Estimates for ideal, clean interfaces

ML-predicted r²SCAN+rVV10 predicts that W₂C (111) deposited on YZn (100) has an ideal work of separation of 3.81 J m⁻².